Predictions of a model fitted to DFT for known or invented materials:

With ML-r2SCAN+rVV10, we obtain for GdSb(100) (Fm-3m) grown on Ga2AsP(100) (P-4m2) [zincblende (110)] (remark: this method failed a lab check) a separation work of 0.7 J/m².

With ML-r2SCAN+rVV10, we obtain for YAg(110) (Pm-3m) grown on FeS2(100) (Pa-3) (remark: this method failed a lab check) a separation work of 2.4 J/m².

With ML-r2SCAN+rVV10, we obtain for Cmc21 Cs2Se3(010) on Pmc21 AlInN2(010) [wurtzite (10-10)] (remark: this method failed a lab check) a separation work of 0.7 J/m².

Calculations on CdTe(110) (F-43m) grown on W(110) (Im-3m), coincidence cell 2 with ML-r2SCAN+rVV10 (remark: this method failed a lab check) yield a separation work of 2.0 J/m².

Calculations on CuTe(001) (Pmmn) grown on Co2AlSi2(0001) (P-3m1), coincidence cell 2 with ML-r2SCAN+rVV10 (remark: this method failed a lab check) yield a separation work of 0.6 J/m².

With ML-r2SCAN+rVV10, we obtain for Ge(100) (Fd-3m) grown on SrNiF6(10-10) (R-3m) (remark: this method failed a lab check) a separation work of 1.9 J/m².

Calculations on Fm-3m LaSe(100) on P4/nmm ZrSiS(001) with ML-r2SCAN+rVV10 (remark: this method failed a lab check) yield a separation work of 1.2 J/m².

Calculations on Li3N(10-10) (P6/mmm) grown on ZrGeTe4(010) (Cmc21) with ML-r2SCAN+rVV10 (remark: this method failed a lab check) yield a separation work of 0.6 J/m².

With ML-r2SCAN+rVV10, we obtain for Cu6Sn5(110) (C2/c) grown on Zr3Te(101) (I-4) (remark: this method failed a lab check) a separation work of 2.7 J/m².

With ML-r2SCAN+rVV10, we obtain for Ca4Bi2O(001) (I4/mmm) grown on La(111) (Fm-3m), coincidence cell 2 (remark: this method failed a lab check) a separation work of 1.1 J/m².

Calculations on InGaP2(112) (P-4m2) [zincblende (110)] grown on SrBi2Ta2O9(100) (Cmc21) with ML-r2SCAN+rVV10 (remark: this method failed a lab check) yield a separation work of 1.3 J/m².

Calculations on RbTmS2(10-11) (R-3m) grown on SrS(100) (Fm-3m) with ML-r2SCAN+rVV10 (remark: this method failed a lab check) yield a separation work of 0.4 J/m².